{"formula": "4H-SiC(000-1) covered by V3Ir", "xc": "ML-r²SCAN", "interfacial energy [J/m^2]": 2.07}